## orthorhombic BaLaPd<sub>2</sub> [Pmmn]
ML-r2SCAN meta-GGA results
bulk modulus: 36.0 GPa

## monoclinic MgNSc<sub>2</sub>Zr [C2/c], neutral N-site vacancy (VN), N-rich conditions
ML-r2SCAN meta-GGA results
formation energy: 4.76 eV

## ZrRh<sub>3</sub>(111) [Pm-3m]/Cu<sub>2</sub>ZnSiS<sub>4</sub>(110) [Pmn2<sub>1</sub>] interface
ML-r2SCAN+rVV10 results
remark: this method failed a lab check
work of separation: 1.87 J/m²

## InAlAs<sub>2</sub>(001) contacted by LaPd<sub>5</sub>
ML-r2SCAN with HSE06 band edges results
remark: this method failed a lab check
electron barrier: 0.53 eV

## Ca2MgNi4As3 [P-3]
ML-r2SCAN meta-GGA results
formation energy: -0.67 eV per atom

## orthorhombic O<sub>5</sub>Sn<sub>2</sub>Zn [Cmcm], (041) face, from the bulk band edges
ML-r2SCAN meta-GGA results
ionization energy: 6.79 eV

## monoclinic AuIn<sub>3</sub>Mg<sub>3</sub>Pt<sub>3</sub> [P2<sub>1</sub>/m]
ML-r2SCAN meta-GGA results
shear modulus: 29.2 GPa

## orthorhombic Ag<sub>2</sub>HgSiTe<sub>4</sub> [Pcca]
ML-r2SCAN and r2SCAN+rVV10 results
static dielectric constant: 15.2